Output of a DFT surrogate for materials that may not exist.

Nb (110)/Co2Si-structured Ni2Si (100) by ML-r2SCAN+rVV10 (remark: this method failed a lab check) → work of separation W_sep 4.33 J m⁻²
In (101)/MoSi-ended A15-structured Mo3Si (001) by ML-r2SCAN+rVV10 (remark: this method failed a lab check) → work of separation W_sep 2.37 J m⁻²
Bi (0001)/rutile-structured RuO2 (100) by ML-r2SCAN+rVV10 (remark: this method failed a lab check) → work of separation W_sep 0.78 J m⁻²
Os (0001)/Sc-ended aluminium diboride-structured ScB2 (0001) by ML-r2SCAN+rVV10 (remark: this method failed a lab check) → work of separation W_sep 4.84 J m⁻²
TiN (001)/Zr-ended 211 MAX-structured Zr2SnC (0001) by ML-r2SCAN+rVV10 (remark: this method failed a lab check) → work of separation W_sep 2.82 J m⁻²
Ru (0001)/scheelite-structured CaMoO4 (001) by ML-r2SCAN+rVV10 (remark: this method failed a lab check) → work of separation W_sep 1.10 J m⁻²
W (110)/rock salt-structured HfC (001) by ML-r2SCAN+rVV10 (remark: this method failed a lab check) → work of separation W_sep 3.64 J m⁻²
NiAl (110)/Sr-ended cubic perovskite-structured SrMoO3 (001) by ML-r2SCAN+rVV10 (remark: this method failed a lab check) → work of separation W_sep 1.29 J m⁻²